Machine-learning estimates for real and hypothetical materials (not simulated directly).

At the ML-DFT (r2SCAN) level, La2Pd5Au12 (space group R-3m) shows an E_form of -0.4 eV per atom. At the ML-HSE06+D3 level, Zn4Te2OS (space group I-42m) shows an E_form of -0.7 eV per atom. According to ML-DFT (r2SCAN), Nb₈Ag₇O₂₄ (space group Pm, #6) has an E_form of -2.1 eV per atom. At the ML-DFT (r2SCAN) level, KPd(SO4)2 (space group C2/m) shows an E_form of -1.4 eV per atom.